Surrogate-model predictions

crystal; space group; case; theory; result
monoclinic Ga2O3; -; Al_Ga-C_i pair; ML-predicted HSE06; binding energy in the neutral charge state 0.08 eV
diamond cubic Si; -; nearest-neighbour pair of Al occupying one Si site and interstitial Be; ML-HSE06; energy gain upon Al_Si(-1) + Be_i(+2) → Al_Si–Be_i(+1) 1.27 eV
3C-SiC; F-43m; B_Si-Cu_i pair; ML-estimated HSE06; neutral binding energy 3.35 eV
cuprite Cu2O; -; one C atom in place of a host O atom as a nearest neighbour of Si occupying one O site; surrogate HSE06; charge-conserving binding energy for C_O(0) + Si_O(0) + h⁺ → C_O–Si_O(+1) 1.37 eV
In0.5Ga0.5As, with In and Ga in alternate (001) planes (the real alloy is mostly random); -; nearest-neighbour pair of Zn at a site normally held by Ga and a single Si atom replacing In; ML-predicted HSE06; binding energy for E_F pinned at the valence band's top 0.32 eV
wurtzite AlN; P63mc; complex of the Li_Al substitutional defect and Lu at a site normally held by Al at nearest-neighbour separation; estimated HSE06; charge-conserving binding energy for Li_Al(+1) + Lu_Al(0) → Li_Al–Lu_Al(+1) 0.54 eV
monoclinic HfO2; P21/c; Re in place of one Hf atom beside Mn in place of one Hf atom; surrogate HSE06; binding energy when E_F lies at the host's own trapped hole's level -0.96 eV
fluorite CeO2; -; boron on the cerium site paired with a missing cerium atom; ML-predicted HSE06; binding energy (positive if they attract) (B_Ce(-1) + v_Ce(-4) → B_Ce–v_Ce(-5)) 0.39 eV
zinc-blende GaP; -; Y substituting for Ga directly beside C occupying one P site; ML-HSE06; binding energy for E_F pinned at mid-gap 0.2 eV
bixbyite In2O3; Ia-3; 1NN complex of the Sb-on-In substitution with a single Y atom replacing In; surrogate HSE06; binding energy of the neutral pair 0.07 eV
ZB GaAs; -; extra H atom between lattice sites as a nearest neighbour of one K atom in an interstitial position; ML-predicted HSE06; neutral binding energy 1.58 eV
wurtzite GaN; P63mc; Si occupying one Ga site with an interstitial Ni atom as its nearest neighbour; ML-HSE06; binding energy (positive if they attract) (Fermi level at the valence band's top) -1.25 eV